These calculated values have been blurred a little, so none is exact

Calculations on hafnium hopping between interstitial positions in cubic carbon (space group Fd-3m) (diamond-cubic, charge state +1, unpaired electrons: 1) with approximate DFT-r2SCAN (remark: In r2SCAN a form with the displaced host atom further from the guest, or the host further rearranged, lies up to 1.2 eV below the lowest compact form) yield an E_mig for 3D diffusion of 2.45 eV.

Calculations on the nitrogen–phosphorus complex (N_i–P_Si) in 4H-silicon carbide with approximate DFT-HSE06 (remark: N_i can rearrange into a lower defect) yield a pair binding energy (energy cost of separating the pair) for neutral defects of 1.81 eV.

With approximate DFT-HSE06, we obtain for P on Si's site next to Si on N's site in β-Si3N4 (space group P63/m) (remark: some electrons of P_Si–Si_N(-4) may be the host's own; P_Si–Si_N(-4) may not be converged; P_Si–Si_N can rearrange into a lower defect; the host may rearrange around P_Si–Si_N(-4); some electrons of P_Si(-3) may be the host's own) a pair binding energy (energy cost of separating the pair) for (P_Si-Si_N)′′′′ from P_Si′′′ + Si_N′ of 2.63 eV.

With approximate DFT-HSE06, we obtain for the hydrogen–nitrogen complex (H_i–N_O) in C-type scandium oxide a pair binding energy (energy cost of separating the pair) for (N_O-H_i)′′ from N_O′ + H_i′ of -0.08 eV.

With approximate DFT-HSE06, we obtain for the vacancy–aluminum complex (V_La–Al_La) in A-lanthanum oxide (remark: the host may rearrange around Al_La–v_La(0); Al_La–v_La can rearrange into a lower defect; the host may rearrange around v_La(0)) a pair binding energy (energy cost of separating the pair) for (Al_La-V_La)^× from Al_La^× + V_La^× of 0.71 eV.

Calculations on the sulfur–bismuth complex (S_Si–Bi_Si) in diamond cubic silicon with approximate DFT-HSE06 yield a pair binding energy (energy cost of separating the pair) for (Bi_Si-S_Si)^× from Bi_Si^× + S_Si^× of 1.26 eV.

With approximate DFT-HSE06, we obtain for the vacancy–nitrogen complex (V_O–N_O) in monoclinic zirconia a (+/0) CTL above the VBM of 3.67 eV.

With approximate DFT-HSE06, we obtain for the zinc–carbon complex (Zn_Ga–C_O) in monoclinic gallium oxide a (-/2-) CTL below the CBM of 0.04 eV.